Surrogate-model predictions

Crystal; Method; Remark; Ideal work of separation (W_sep) [J/m²]
Fddd RuAl2(111) on R-3m BaGeF6(01-12); ML-estimated r²SCAN+rVV10; -; 0.8
AlB2-type YSi2 (10-10) on top of YSi (001); ML-estimated r²SCAN+rVV10; -; 1.8
LuMg (110) on top of MnS (100); ML-estimated r²SCAN+rVV10; this method failed a lab check: work of separation; 1.6
TiRu (110) on top of RhSi (110); ML-estimated r²SCAN+rVV10; -; 3.9
Ta2C (01-11) on top of BeSiN2 (100); ML-estimated r²SCAN+rVV10; this method failed a lab check: work of separation; 2.7
SnTe (110) on top of TlAsS2 (001); ML-estimated r²SCAN+rVV10; -; 0.3
hexagonal C (0001) on top of Pt3Ge (211); ML-estimated r²SCAN+rVV10; -; 0.5
TiIr3 (100) on top of TaB2 (10-11); ML-estimated r²SCAN+rVV10; -; 4.6